Machine-learning estimates (not calculations).

ML-r2SCAN+rVV10 with HSE06 band edges run on Ba2Se2SiTe2 in P2_1/m, no. 11, P_Si defect (remark: further charges may be stable) finished: E(+1/0) - E_VBM = 1.13 eV
ML-r2SCAN with HSE06 band edges run on FeP4 (iron phosphide) in P2_1/c, no. 14, Ge_P defect (remark: further charges may be stable) finished: E(+1/0) - E_VBM = 0.41 eV
ML-HSE06 run on BAsSe in Pm, As vacancy (remark: further charges may be stable) finished: E(+1/0) - E_VBM = 0.16 eV
ML-HSE06 run on AgMn(IO3)4 in P-1, interstitial O (remark: further charges may be stable) finished: E(+1/0) - E_VBM = 0.91 eV
ML-HSE06 run on GeO6Si2 in C2/c, no. 15, Al_Ge defect (remark: further charges may be stable) finished: E(+1/0) - E_VBM = 0.23 eV
ML-HSE06 run on Sr5Ca5Mn2O12 (strontium calcium manganese oxide) in R-3, no. 148, Cl_O defect (remark: further charges may be stable) finished: E(+1/0) - E_VBM = 4.07 eV
ML-r2SCAN with HSE06 band edges run on SrPdO3 (strontium palladium oxide) in Cmcm, no. 63, Sr_Pd defect (remark: further charges may be stable) finished: E(+1/0) - E_VBM = 0.55 eV
ML-HSE06 run on ZnPdScF7 (zinc palladium scandium fluoride) in C222_1, no. 20, V_F defect (remark: further charges may be stable) finished: E(+1/0) - E_VBM = 2.58 eV
ML-r2SCAN+rVV10 with HSE06 band edges run on Ge4S3Se in R3m, Yb on Ge's site (remark: further charges may be stable) finished: E(+1/0) - E_VBM = 0.15 eV
ML-r2SCAN with HSE06 band edges run on CsRbPdF6 (cesium rubidium palladium fluoride) in P3m1, no. 156, Pd_i defect (remark: further charges may be stable) finished: E(+1/0) - E_VBM = 2.85 eV
ML-HSE06 run on Li2MgSi in P-43m, interstitial Li (remark: further charges may be stable) finished: E(+1/0) - E_VBM = 0.46 eV
ML-r2SCAN with HSE06 band edges run on La4Al2O9 (lanthanum aluminum oxide) in P2_1/c, no. 14, Si_Al defect (remark: further charges may be stable) finished: E(+1/0) - E_VBM = 5.19 eV
ML-r2SCAN with HSE06 band edges run on Cd4F2O7Si2 in P2_1/c, no. 14, In_Cd defect (remark: further charges may be stable) finished: E(+1/0) - E_VBM = 3.51 eV
ML-DD-RSH-CAM run on CaSc2TiO6 (calcium scandium titanium oxide) in R3, no. 146, Zr_Sc defect (remark: further charges may be stable) finished: E(+1/0) - E_VBM = 4.87 eV
ML-HSE06 run on N3PZr in C2/c, no. 15, C_N defect (remark: further charges may be stable) finished: E(+1/0) - E_VBM = 0.53 eV
ML-r2SCAN with HSE06 band edges run on Ag4CO4 in P4_2/n, no. 86, N_C defect (remark: further charges may be stable) finished: E(+1/0) - E_VBM = 0.65 eV
ML-HSE06 run on BaGa4O7 (barium gallium oxide) in Pmn2_1, no. 31, Ho_Ba defect (remark: further charges may be stable; 4f levels left out) finished: E(+1/0) - E_VBM = 4.39 eV
ML-HSE06 run on NaBiS2 (sodium bismuth sulfide) in I-42d, no. 122, S_Bi defect (remark: further charges may be stable) finished: E(+1/0) - E_VBM = 0.76 eV
ML-HSE06 run on AgMg2AlS4 in Cmmm, Ag vacancy (remark: further charges may be stable) finished: E(+1/0) - E_VBM = 0.08 eV
ML-r2SCAN with HSE06 band edges run on CaO6Si2Sr in C2/c, no. 15, Co_Sr defect (remark: further charges may be stable) finished: E(+1/0) - E_VBM = 1.51 eV
ML-r2SCAN with HSE06 band edges run on GaAs (gallium arsenide) in F-43m, no. 216, S_As defect (remark: further charges may be stable) finished: E(+1/0) - E_VBM = 1.36 eV
ML-DD-RSH-CAM run on AsMnScTe in P6_3/m, no. 176, Mn_i defect (remark: further charges may be stable) finished: E(+1/0) - E_VBM = 1.13 eV
ML-HSE06 run on B2Cd3O18Sb2W2Y2 in Pm, no. 6, V_O defect (remark: further charges may be stable) finished: E(+1/0) - E_VBM = 3.00 eV
ML-DD-RSH-CAM run on ZnBe13S15 (zinc beryllium sulfide) in Pca2_1, no. 29, Dy_Be defect (remark: further charges may be stable; 4f levels left out) finished: E(+1/0) - E_VBM = 2.87 eV
ML-DD-RSH-CAM run on Ca4SSe3 in R3m, interstitial H (remark: further charges may be stable) finished: E(+1/0) - E_VBM = 2.98 eV
ML-r2SCAN with HSE06 band edges run on NaScO2 (sodium scandium oxide) in R-3m, no. 166, F_O defect (remark: further charges may be stable) finished: E(+1/0) - E_VBM = 5.46 eV
ML-HSE06 run on ScSe3Si in R-3, no. 148, F_Se defect (remark: further charges may be stable) finished: E(+1/0) - E_VBM = 1.79 eV
ML-HSE06 run on Ge2MgO5 in P-1, no. 2, Al_Mg defect (remark: further charges may be stable) finished: E(+1/0) - E_VBM = 4.69 eV
ML-HSE06 run on AgCu2Sc3S6 in P31m, Ta on Sc's site (remark: further charges may be stable) finished: E(+1/0) - E_VBM = 1.25 eV
ML-DD-RSH-CAM run on RbZnPuSe3 (rubidium zinc plutonium selenide) in Cmcm, no. 63, Se_Zn defect (remark: further charges may be stable) finished: E(+1/0) - E_VBM = 0.68 eV
ML-HSE06 run on Ga7AlAs8 (gallium aluminum arsenide) in F-43m, no. 216, O_As defect (remark: further charges may be stable) finished: E(+1/0) - E_VBM = 0.72 eV
ML-DD-RSH-CAM run on HfO9Se3 in Cc, no. 9, Ni_Se defect (remark: further charges may be stable) finished: E(+1/0) - E_VBM = 1.95 eV